# Approximate values from a learned model for real and hypothetical materials (not simulated directly)

ML-r2SCAN+rVV10 with HSE06 band edges run on BiOI monolayer/ZrSiTe interface (remark: this method failed a lab check) finished: electron barrier = 0.10 eV
ML-r2SCAN+rVV10 with HSE06 band edges run on monolayer ZrS2 on ZrSiS (remark: this method failed a lab check) finished: electron barrier = 0.28 eV
ML-r2SCAN+rVV10 with HSE06 band edges run on GaSe monolayer/Re (0001) interface (remark: this method failed a lab check) finished: electron barrier = 0.74 eV
ML-r2SCAN+rVV10 with HSE06 band edges run on Bi2Te3 monolayer/Pd (111) interface (remark: this method failed a lab check) finished: electron barrier = -0.41 eV
ML-r2SCAN+rVV10 with HSE06 band edges run on MoTe2 monolayer/graphite interface (remark: this method failed a lab check) finished: electron barrier = 0.85 eV
ML-r2SCAN+rVV10 with HSE06 band edges run on ZrS2 monolayer/Rh (110) interface (remark: this method failed a lab check) finished: electron barrier = 0.65 eV
ML-r2SCAN+rVV10 with HSE06 band edges run on HfSe2 monolayer/Ca2N interface (remark: this method failed a lab check) finished: electron barrier = 0.07 eV
ML-r2SCAN+rVV10 with HSE06 band edges run on α-In2Se3 monolayer (tetrahedral In down)/Ag (111) interface (remark: this method failed a lab check) finished: electron barrier = 0.17 eV
ML-r2SCAN+rVV10 with HSE06 band edges run on MoSSe monolayer (Se side down)/V (110) interface (remark: this method failed a lab check) finished: electron barrier = 0.97 eV
ML-r2SCAN+rVV10 with HSE06 band edges run on ZrS2 monolayer/Y (0001) interface (remark: this method failed a lab check) finished: electron barrier = 0.44 eV
ML-r2SCAN+rVV10 with HSE06 band edges run on WS2 monolayer/Ru (10-10) interface (remark: this method failed a lab check) finished: electron barrier = 0.87 eV
ML-r2SCAN+rVV10 with HSE06 band edges run on GaSe monolayer/Cr (110) interface (remark: this method failed a lab check) finished: electron barrier = 0.93 eV